Note: every value here is a machine-learned estimate of the named method's result; none was calculated or measured. Some random noise has been added.

The value we adopt for the surrogate HSE06 defect-pair binding energy (all species neutral, positive for attraction) of one Pd atom in an interstitial position with one Sc atom in an interstitial position as its nearest neighbour in MoS2 (P63/mmc) is 1.1 eV.
Note on substitutional P where ScGe (CrB type) meets Si(110) (remark: an idealized interface): dopant segregation energy (positive if the dopant prefers the semiconductor interior to every interface site) with surrogate r2SCAN is -1.9 eV.
Q: What is the surrogate r2SCAN interface segregation energy (lowest-energy interface site minus semiconductor bulk site) for Na at an interstitial site at the junction of amorphous CaO and Si(001) (remark: an idealized interface; a learned potential made the glass)? A: about -2.38 eV.
Next is one N atom in an interstitial position paired with a single C atom replacing N at nearest-neighbour distance in cubic BN, where surrogate HSE06 puts the binding energy (drop in energy from two distant neutral defects to one neutral pair) at 3.1 eV.
For a system consisting of the 1NN complex of a single vanadium interstitial with Al substituting for Ge in Ge (Fd-3m), the surrogate HSE06 binding energy (neutral pair relative to its separate neutral parts, positive if bound) is 1.5 eV.
[surrogate r2SCAN] The best-site segregation energy (interface minus semiconductor interior) for interstitial Au placed at the VRh-on-Si(001) interface (remark: an idealized interface) is -2.69 eV.
The entry for the Si monovacancy in Si2N2O after capturing an interstitial Na atom records the surrogate HSE06 association energy (energy released on pairing, with all species neutral) as about 6.0 eV.
Turning to the interface between Sn(100) and W-ended CuAl2-type W2B(001) containing Zr impurities at 7.0e14 cm⁻² (remark: not checked against measurements), the surrogate r2SCAN work of separation after relaxation amounts to about 2.7 J/m2.
Surrogate r2SCAN segregation energy (best interface site versus semiconductor bulk, negative values favour pile-up) for Zn at an interstitial site at the plane of contact between Ca5Ge3 and Si(001) (remark: an idealized interface): -1.76 eV.
The surrogate HSE06 number for the neutral binding energy (referenced to the two isolated neutral defects, positive if pairing is favoured) of a complex of one Li atom in an interstitial position and a single La atom replacing Al at nearest-neighbour separation in wurtzite AlN is 0.7 eV.
Entry for the Mn_i defect with the Nb interstitial as its nearest neighbour in silicon: surrogate HSE06 defect binding energy (pair and separate parts all uncharged, positive means bound) = about 1.2 eV.
For the neutral complex binding energy of the Co_Ge substitutional defect immediately neighbouring Re substituting for Ge in SiGe, ordered as zinc blende (the real alloy is random), surrogate HSE06 yields 0.65 eV.
The surrogate r2SCAN+rVV10 number for the impurity-modified work of separation of Mo(110) in contact with zircon-type ScPO4(100) across an interface containing F impurities at 1.1e15 cm⁻² (remark: this method failed a lab check: a work of adhesion's change between two substrates) is 0.70 J/m2.
